# Machine-learning estimates for possibly hypothetical materials

AgIn3Na2Te6 (No. 4) was studied in ML-r2SCAN meta-GGA, where its incompressibility equals 24.5 GPa.
Sn2Ni2Gd5 (No. 55) was studied in ML-r2SCAN meta-GGA, where its incompressibility equals 63 GPa.